ML-r2SCAN+U predicts that SrV(PO₄)₂ (C2/m, no. 12) has a modulus of rigidity (G) of 53 GPa.

ML-r2SCAN meta-GGA gives CaAgAsO₄ (Cmcm, no. 63) a modulus of rigidity (G) of 32.4 GPa.

ML-r2SCAN meta-GGA gives MgNiPd₃O₈ (R3̄m, no. 166) a modulus of rigidity (G) of 54 GPa.

ML-r2SCAN+rVV10 predicts that Sc₃Ge (Pm3̄m, no. 221) has a modulus of rigidity (G) of 50 GPa.